Properties predicted by machine learning (not first-principles results):

With ML-r²SCAN+rVV10, we obtain for C32H34Ta4O6 (P-1) an effective mass (holes) of 12 m0. With ML-DFT (r2SCAN), we obtain for the yttrium palladium aluminum silicide Y2PdAl6Si4 (R-3m) a compression modulus of 92 GPa.